{"formula": "La2IrPtIn", "sg": "P4/nmm", "xc": "ML-DFT (r2SCAN)", "real part of the dielectric constant at a wavelength of 633 nm": 1.1}
{"formula": "tetragonal CaPd2V9", "sg": "I41/amd, #141", "xc": "ML-DFT (r2SCAN)", "real part of the dielectric constant at a wavelength of 633 nm": -3.5}
{"formula": "monoclinic BaNiCuIr2", "sg": "Pm, #6", "xc": "ML-DFT (r2SCAN)", "real part of the dielectric constant at a wavelength of 633 nm": -2.2}
{"formula": "cubic ScYCuGa", "sg": "F-43m, #216", "xc": "ML-DFT (r2SCAN)", "real part of the dielectric constant at a wavelength of 633 nm": 1.2}
{"formula": "rhombohedral Y8SnBi3S4", "sg": "R-3m, #166", "xc": "ML-r2SCAN+rVV10", "real part of the dielectric constant at a wavelength of 633 nm": 5.5}
{"formula": "cubic Mg5InS4", "sg": "Fm-3m, #225", "xc": "ML-r2SCAN+rVV10", "real part of the dielectric constant at a wavelength of 633 nm": 3.8}
{"formula": "tetragonal Hf2ZnNi3Sn4", "sg": "I4/mmm, #139", "xc": "ML-DFT (r2SCAN)", "real part of the dielectric constant at a wavelength of 633 nm": 2.9}
{"formula": "Hf4ZnGe2S", "sg": "P-6m2", "xc": "ML-DFT (r2SCAN)", "real part of the dielectric constant at a wavelength of 633 nm": 3.3}
{"formula": "orthorhombic Ir2PtGa8", "sg": "Cmmm, #65", "xc": "ML-DFT (r2SCAN)", "real part of the dielectric constant at a wavelength of 633 nm": -2.9}
{"formula": "Zr6BP2", "sg": "P-62m", "xc": "ML-DFT (r2SCAN)", "real part of the dielectric constant at a wavelength of 633 nm": -2.0}
{"formula": "monoclinic Zr2PdMn2", "sg": "C2/m, #12", "xc": "ML-DFT (r2SCAN)", "real part of the dielectric constant at a wavelength of 633 nm": -3.0}
{"formula": "tetragonal ScPd6Sn", "sg": "P4/mmm, #123", "xc": "ML-DFT (r2SCAN)", "real part of the dielectric constant at a wavelength of 633 nm": 2.2}
{"formula": "hexagonal NdPdP", "sg": "P63/mmc, #194", "xc": "ML-DFT (r2SCAN)", "real part of the dielectric constant at a wavelength of 633 nm": 7.2}
{"formula": "hexagonal BaPt2In9", "sg": "P6/mmm, #191", "xc": "ML-DFT (r2SCAN)", "real part of the dielectric constant at a wavelength of 633 nm": -15.8}
{"formula": "monoclinic Mg2Pd8Ga", "sg": "C2/m, #12", "xc": "ML-DFT (r2SCAN)", "real part of the dielectric constant at a wavelength of 633 nm": -7.3}
{"formula": "monoclinic Ba2RhAu3Pd4", "sg": "P21/c, #14", "xc": "ML-DFT (r2SCAN)", "real part of the dielectric constant at a wavelength of 633 nm": -1.6}